Estimates, from a fitted model

Columns: ML-estimated bulk modulus [GPa]; ML-estimated energy of formation [eV/atom]
HAu, 59, 0.23
Zn2Mo3N, 226, -0.22
Sr6Co2Te3Se11, 40.8, -1.26
AgFe(GeO3)2, 111, -1.60
Zn6Cr, 86, -0.03
YCu7O12, 186, -1.04
ZrNbF5, 56, -3.26
Fe0.1Be0.9O, 186, -2.86